Rough figures, taken from calculations and perturbed at random

Task: estimate the approximate HSE06 result for interstitial H next to interstitial O in HfO2 (space group Pca21).
Answer: ε(+1/-1) − E_V 1.62 eV

Q: What does approximate HSE06 give for Sc occupying one Hf site directly beside Y substituting for Hf in HfZrO4 (space group Pc) (an ordered alloy) (remark: the host may rearrange around Sc_Hf–Y_Hf(+1))?
A: The ε(+1/0) referenced to the valence band edge is 0.66 eV.

Q: What does approximate HSE06 give for the C_Si-N_i complex in 4H-SiC (remark: C_Si–N_i(+1) can rearrange into a lower defect; the host may rearrange around C_Si–N_i(+1); C_Si–N_i(0) can rearrange into a lower defect; C_Si–N_i can rearrange into a lower defect)?
A: The thermodynamic +1/0 level above the valence band is 1.33 eV.

Task: estimate the approximate HSE06 result for a complex of C in place of one O atom and a C atom occupying an O site in monoclinic ZrO2 (space group P21/c) (remark: a level of C_O–C_O may be missing).
Answer: -2/-4 ionization level above the VBM 4.15 eV